Machine-learning estimates, not calculations

compound  case  functional  association energy (positive means attraction) for (Si_O–Cuᵢ)[5+] from Si_O[4+] + Cuᵢ[1+] [eV]
m-HfO₂  silicon–copper defect pair (Si_O–Cuᵢ)  estimated HSE06  0.09